Estimated by a model fitted to DFT

a film of hexagonal Sr(0001) on tetragonal BiOF(001) was studied in surrogate r2SCAN+rVV10 (remark: this method failed a lab check: work of separation), where its work of separation equals 0.95 J/m². Within surrogate r2SCAN+rVV10, a film of hexagonal Re(0001) on C49 ZrSi2(021) is found to have a work of separation of 4.32 J/m². Within surrogate r2SCAN+rVV10, P42/mnm GeO2(100) on P4/nmm NdOCl(001) is found to have a work of separation of 0.36 J/m². Within surrogate r2SCAN+rVV10, a film of cubic Ag3PO4(110) on cubic ScNiBi(110) is found to have a work of separation of 1.98 J/m². Within surrogate r2SCAN+rVV10, a film of cubic V3Sn(110) on tetragonal Nb5Se4(100) is found to have a work of separation of 3.17 J/m². Within surrogate r2SCAN+rVV10, Pm-3m YZn(100) on P-3m1 ZrS2(0001) (remark: this method failed a lab check: work of separation) is found to have a work of separation of 2.39 J/m². Within surrogate r2SCAN+rVV10, a film of B2 HoRh(110) on hexagonal Be(0001) is found to have a work of separation of 2.95 J/m². Within surrogate r2SCAN+rVV10, R-3m Ti5Al2C3(0001) on P63/mmc Ti3AlC2(0001) is found to have a work of separation of 4.61 J/m². a film of trigonal Ta2C(01-11) on tetragonal ZnF2(100) was studied in surrogate r2SCAN+rVV10 (remark: this method failed a lab check: work of separation), where its work of separation equals 1.51 J/m². a film of NaTl-type LiGa(111) on cubic HfN(100) was studied in surrogate r2SCAN+rVV10, where its work of separation equals 1.31 J/m². a film of cubic PtAl(111) on rhombohedral RbSmO2(0001) was studied in surrogate r2SCAN+rVV10 (remark: this method failed a lab check: work of separation), where its work of separation equals 0.72 J/m². Within surrogate r2SCAN+rVV10, Fm-3m Al(100) on P63/mcm Y5Si3(10-10) is found to have a work of separation of 2.28 J/m².